Surrogate-model predictions for possibly hypothetical materials (not simulated directly):

With ML-r²SCAN, we obtain for LuPtSc intermetallic [Pnma] a reflectance (650 nm) of 50.8 %.
With ML-r²SCAN, we obtain for Ni7SnGeP3Pd2 [P21/c] a reflectance (650 nm) of 55.8 %.
With ML-r²SCAN, we obtain for Sc3Rh2Pd3 intermetallic [P-62m] a reflectance (650 nm) of 53.1 %.
Calculations on NbCu7Ni8Pt2 intermetallic [P3m1] with ML-r²SCAN yield a reflectance (650 nm) of 65.7 %.
Calculations on GdAl3Ga3As2Au4 [P-62m] with ML-r²SCAN yield a reflectance (650 nm) of 53.5 %.
Calculations on Nb3Co intermetallic [Immm] with ML-r²SCAN yield a reflectance (650 nm) of 66.2 %.
Calculations on Ti5V5Ga2Pt4 intermetallic [I4/mmm] with ML-r²SCAN yield a reflectance (650 nm) of 57.7 %.
Calculations on Yb2Zn17 intermetallic [R-3m] with ML-r²SCAN yield a reflectance (650 nm) of 63.0 %.